Surrogate-model predictions

formula, symmetry, case, theory, result
HfO2, P21/c, "Cr(i), q = 0, monoclinic", ML-predicted r2SCAN, diffusion barrier 2.63 eV
4H-SiC, P63mc, complex of the Mg-on-Si substitution and a single Na interstitial at nearest-neighbour separation, ML-predicted HSE06, reaction energy gain for Mg_Si(0) + Na_i(+1) → Mg_Si–Na_i(+1) 0.52 eV